# Properties predicted by machine learning for known or invented materials

crystal, space group, functional, remark, result
LaPdSn2 (013) surface, "P21/m, no. 11", ML-r²SCAN, -, work function 3.88 eV
Gd3InSi, "Cmmm, no. 65", ML-r²SCAN, -, predicted band gap 0.00 eV
"a-Ge–As–Se (25 at.% Ge, 18 at.% As and 57 at.% Se)", -, ML-r2SCAN+rVV10, a learned potential made the glass, Young's modulus 18.2 GPa
"amorphous hafnium yttrium silicon oxide (Y/(Hf+Y+Si) = 0.17, Si/(Hf+Y+Si) = 0.09)", -, ML-r2SCAN+rVV10, a learned potential made the glass, formation energy -3.69 eV/atom
ML BiOBr supported on TiTe2, -, ML-r2SCAN+rVV10, -, unrelaxed work of separation 0.22 J/m²
ZnSe(100)/Cu2SiS3(010) heterointerface, -, ML-r2SCAN+rVV10 with HSE06 band edges, -, valence offset (film less substrate) -0.34 eV
Ca3SbP, "P21/c, no. 14", ML-r2SCAN+rVV10, -, bulk modulus 41.8 GPa
InSb with an amorphous Ta2O5 overlayer, -, ML-r2SCAN with hybrid band edges, a learned potential made the glass; this method failed a lab check, electron barrier 2.33 eV
Ba2SrUAl2O9, P21/c, ML-r²SCAN, -, static permittivity 14.1
Cs4RbAg3F12, C2/m, ML-r²SCAN, -, hole mass 2.88 m_e
crystalline TaScPt2 electrode on amorphous HfSiO4, -, ML-r²SCAN, a learned potential made the glass, unrelaxed work of separation 2.52 J/m²
Ge15H9Br2NO3, P-1, ML-r2SCAN+rVV10, -, energy of formation -0.30 eV per atom
SrTiSi2O7, "Cmcm, no. 63", ML-r²SCAN, -, hole mass 2.82 m_e
ScTc3, "Fm-3m, no. 225", ML-r²SCAN, -, bulk modulus 223 GPa
SrAl5, "Immm, no. 71", ML-r²SCAN, -, shear modulus 33.6 GPa
Th16N15, "P4/mmm, no. 123", ML-r²SCAN, -, shear modulus 84 GPa